Estimates for ideal, clean interfaces

According to ML-r²SCAN+rVV10, a hexagonal Mg(0001)/monoclinic SrAl4O7(110) stack (remark: this method failed a lab check: work of separation) has an ideal work of separation of 1.2 J/m^2. According to ML-r²SCAN+rVV10, an orthorhombic FeB(210)/cubic BaNbO3(100) stack has an ideal work of separation of 2.5 J/m^2. According to ML-r²SCAN+rVV10, an orthorhombic Ti3B4(001)/D019 Ti3Al(10-10) stack has an ideal work of separation of 3.3 J/m^2. According to ML-r²SCAN+rVV10, a CaCu5-type ThIr5(0001)/rhombohedral MoB2(10-14) stack has an ideal work of separation of 4.4 J/m^2. At the ML-r²SCAN+rVV10 level, an orthorhombic ZrPtGe(100)/monoclinic TaON(111) stack (remark: this method failed a lab check: work of separation) shows an ideal work of separation of 2.9 J/m^2. At the ML-r²SCAN+rVV10 level, a tetragonal Nb21S8(100)/tetragonal WSi2(101) stack shows an ideal work of separation of 3.5 J/m^2. According to ML-r²SCAN+rVV10, R-3m PtCoO2(0001) on Fd-3m TiW(111) [bcc (111)] has an ideal work of separation of 6.8 J/m^2. At the ML-r²SCAN+rVV10 level, a NaCl-type NdTe(100)/NaCl-type ErAs(100) stack shows an ideal work of separation of 1 J/m^2. According to ML-r²SCAN+rVV10, a hcp Er(0001)/orthorhombic Sr2Si(100) stack (remark: this method failed a lab check: work of separation) has an ideal work of separation of 1.3 J/m^2. According to ML-r²SCAN+rVV10, Pm-3m LaCd(100) on Im-3m W(110) has an ideal work of separation of 2.9 J/m^2. At the ML-r²SCAN+rVV10 level, a cubic LaMg(100)/hexagonal YCuO2(11-22) stack (remark: this method failed a lab check: work of separation) shows an ideal work of separation of 1.9 J/m^2. At the ML-r²SCAN+rVV10 level, a cubic V3Si(100)/NaCl-type NaH(100) stack (remark: this method failed a lab check: work of separation) shows an ideal work of separation of 1.2 J/m^2. At the ML-r²SCAN+rVV10 level, CoAl(110) on top of SnO2-ended BaSnO3(001) (remark: this method failed a lab check: a work of adhesion's change between two substrates) shows an ideal work of separation of 2.1 J/m^2. According to ML-r²SCAN+rVV10, an orthorhombic PdP2O6(010)/cubic GaSb(110) stack has an ideal work of separation of 0.5 J/m^2. At the ML-r²SCAN+rVV10 level, a cubic YB12(100)/D88 Ti5Si3(10-10) stack shows an ideal work of separation of 4.5 J/m^2. At the ML-r²SCAN+rVV10 level, a hexagonal PtSb(10-10)/cubic Co2MnGa(100) stack shows an ideal work of separation of 2.6 J/m^2.